Estimates, from a fitted model

For each compound: ML-estimated band gap [electron volts]; ML-estimated shear modulus [GPa]
CsCa₀.₉₈Tm₀.₀₂Br₁.₆₆I₁.₃₄ = 5.67 7.7
Mn₀.₁₄SePb₀.₈₆ = 0.49 22.3
ZnBiCrO₄ [Imma, No. 74] = 2.03 59
KLa₂Ta₂InO₁₀ = 4.11 58
Al₀.₁In₀.₉N = 1.30 62
ErBiO₄ = 2.46 55
CsTi₂S₆Bi = 1.23 18.5
AuF₆ = 2.80 7.6
MgAgAsS3 = 2.20 18.7
Rb2ZnSi3Te8 = 1.67 9.5
Ba₂CrO₅ = 1.86 24.2
La₄Ge₂.₈₂Se₀.₁₈S₆O₆ = 3.32 33.1
BaHBrO = 5.83 12.7
CoBr3 = 1.76 8.9
Sr₂AlPO₆ = 6.55 107
Lu₀.₂Pr₀.₈VO₄ = 3.34 43.9
RbVCuO₄ [Imma, No. 74] = 1.76 25.8
Zr₀.₃₈Ti₀.₆₂S₃ = 1.29 26.7
BaGa₀.₆₆P₀.₃₄Se₂ = 2.07 19.4
Pb₂ZnTeO₆ [C2/m, No. 12] = 3.11 43.1
Cu₀.₅₅Ga₀.₁₉Ge₀.₈₁S₂ = 2.01 25.2
FeCl₁.₈Br₀.₂ [R3̄m, No. 166] = 3.66 13.5
AgBiGeTe₄ = 0.28 14.4
Li2ZnGe2S6 = 3.33 20.3